These calculated values have been blurred a little, so none is exact.

The table lists the approximate r²SCAN migration barrier in all three dimensions for diffusion of Y-site Ge via Y vacancies in Y$_{2}$O$_{3}$ (yttrium oxide) (Ia$\bar{3}$, bixbyite, -2 charge state) as about 2.5 eV.
For 1L-CdPSe$_{3}$/1L-arsenene, the conduction band offset (CdPSe$_{3}$ relative to arsenene) at the approximate r2SCAN+rVV10 with HSE06 band edges level of theory is about -0.68 eV.
According to approximate HSE06, the E$_{bind}$ ((Hf$_\text{La}$-Si$_\text{La}$)$^{+4}$ formed from Hf$_\text{La}^{+1}$ + Si$_\text{La}^{+1}$ + 2 h⁺, > 0 is attractive) for the (Si$_\text{La}$ + Hf$_\text{La}$) complex in hexagonal lanthanum oxide (P$\bar{3}$m1) (remark: the host may rearrange around Hf_La–Si_La(+4)) equals 0.2 eV.
We consider a substitutional Si impurity (Ga or In site) at the In$_{0.25}$Ga$_{0.75}$As/GaAs(001) interface (1.56×10¹⁴ cm⁻²), for which the approximate HSE06 energy with respect to the main interfacial site when replacing gallium in the first atomic layer of GaAs is about 0.02 eV.
Approximate r²SCAN E$_{b}$(sol–vac) (attraction positive) for diffusion of Ir-site Ta via Ir vacancies in Ir (iridium): about -0.17 eV.
When La on Hf's site next to N on O's site in monoclinic HfO2 (P21/c) (remark: La_Hf–N_O(0) has rearranged away from the named sites; the host may rearrange around La_Hf–N_O(0)) is treated with approximate HSE06, the E$_{bind}$ ((La$_\text{Hf}$-N$_\text{O}$)$^{0}$ formed from La$_\text{Hf}^{-1}$ + N$_\text{O}^{+1}$, > 0 is attractive) is about 1.09 eV.
Evaluating the dopant energy on the Ga lattice site in the second Al$_{0.25}$Ga$_{0.75}$As atomic layer from the interface, relative to the primary interface site for a substitutional Cd impurity (Al or Ga site) at the Al$_{0.25}$Ga$_{0.75}$As/GaAs(001) interface (1.56×10¹⁴ cm⁻²) with approximate r²SCAN gives -0.03 eV.
